Machine-learning estimates, not calculations

When one Mn atom in an interstitial position paired with one Ti atom in place of a host Hf atom at nearest-neighbour distance in monoclinic HfO2 is calculated with estimated HSE06, the pair binding energy at total charge +1 is 0.63 eV.
We ran ML-HSE06 on interstitial hydrogen paired with a sodium interstitial in diamond cubic Si in Fd-3m and found that its fixed-charge binding energy (q = +2) is -0.32 eV.